Rough figures, taken from calculations and perturbed at random

{"compound": "rock-salt magnesium oxide", "space_group": "Fm3̄m, no. 225", "system": "O-vacancy-assisted migration of O-site S, net charge 0", "method": "approximate r2SCAN", "3D migration barrier [eV]": 4.89}
{"compound": "zinc-blende boron nitride", "space_group": "F4̄3m, no. 216", "system": "migration of the Ti interstitial, doubly positive", "method": "approximate r2SCAN", "3D migration barrier [eV]": 1.21}
{"compound": "monoclinic hafnium oxide", "space_group": "P2₁/c, no. 14", "system": "migration of the Zr interstitial, doubly positive", "method": "approximate HSE06", "E_mig along [1 0 1] [eV]": 2.63}
{"compound": "diamond-cubic germanium", "space_group": "Fd3̄m, no. 227", "system": "migration of the Pd interstitial, net charge 0", "method": "approximate HSE06", "3D migration barrier [eV]": 0.24}